The following values are all machine-learning estimates of the named functional's results, rather than calculations or measurements. Some random noise has been added.

With exchange and correlation described by surrogate r²SCAN, the interfacial work of separation (both surfaces relaxed, impurity retained by the one that binds it more strongly) for an interface holding 7.5 atoms/nm² of nitrogen between Pt (001) and Hf-terminated SrHfO$_{3}$ (010) (remark: not checked against measurements) is 0.2 J/m2.
For the YS/Si (111) interface with an interstitial zirconium atom (remark: an idealized interface), surrogate r²SCAN gives the segregation energy (dopant energy at the best interface site minus that inside the semiconductor) as about -2.9 eV.
The surrogate HSE06 prediction for the interstitial trapping energy of an interstitial niobium atom attached to a monovacancy with three C substituted in its first shell in Ge (germanium) (remark: all defects neutral) is 5.1 eV.
Within the surrogate r²SCAN+rVV10 approximation, the work of separation (relaxed separated slabs minus the joined interface, per unit area, with the impurity on its preferred side) for a layer of Ni (111) on a substrate of RuO$_{2}$ (110) with chlorine at an areal density of 7.7 nm^-2 sandwiched between them (remark: this method has passed no lab check, and failed one on pairs that react) takes the value about 0.28 J/m2.
In surrogate r²SCAN, the dopant segregation energy (best interface site relative to the semiconductor interior, negative if the interface is preferred) associated with nickel at an interstitial site at the SiGe (001) face beneath a layer of Sr$_{5}$Si$_{3}$ (relaxed from COD 8101453) (remark: an idealized interface) is -1.4 eV.
Modelling the Ag (111)/SrO (001) junction incorporating 1/4 ML of manganese (remark: not checked against measurements) with surrogate r²SCAN, one finds that the relaxed separation work (lower of the values for leaving the impurity on the film or on the substrate) is about 1.2 J/m2.
For a Cr–Co defect pair (Cr_i–Co_i) in carbon (C) (Fd-3m, no. 227), the E_bind for neutral pair from neutral constituents (> 0 is attractive) expected from surrogate HSE06 is 3.87 eV.
We consider interstitial iron added to the Se2V cluster in Ge (remark: all defects neutral), for which the surrogate HSE06 binding energy of the added interstitial is 2.8 eV.
Method: surrogate r²SCAN; property: interface segregation energy (referenced to the dopant inside the semiconductor, negative if the best interface site attracts it); structure: substitutional antimony in the interfacial region of Gd$_{3}$Si$_{5}$/SiGe (110) (remark: an idealized interface); value: -1.4 eV.
In surrogate r²SCAN, the relaxed work of adhesion associated with the In (101)/Ti$_{5}$Si$_{3}$ (10$\bar{1}$0) boundary decorated with a sheet density of 1.3e15 boron atoms per cm² (remark: not checked against measurements) is 1.5 J/m2.
The work of separation after relaxation obtained with surrogate r²SCAN+rVV10 for Al-terminated AlB$_{2}$ (0001) coated with Cd (0001), with 7.4e14 atoms/cm² of boron at the boundary (remark: this method has passed no lab check, and failed one on pairs that react) is 0.78 J/m2.
Density functional theory with surrogate r²SCAN puts the segregation energy per atom (most stable interface position minus a position inside the semiconductor) for nitrogen at an interstitial site in the interfacial region of a-Al$_{0.6}$Nd$_{0.4}$O$_{1.5}$/Si (001) (remark: an idealized interface; a learned potential made the glass) at -1.72 eV.
The interfacial dopant segregation energy obtained with surrogate r²SCAN for one selenium atom in place of a host Si atom at the interface that Si (110) forms with BaGe$_{6}$ (remark: an idealized interface) is -1.8 eV.
Property: E$_{b}$ (neutral defects, > 0 is attractive); system: a P-for-As substitution neighboring a Mg-for-Ga substitution (PAs–MgGa) in GaAs (gallium(III) arsenide); surrogate HSE06 value: 0.88 eV.
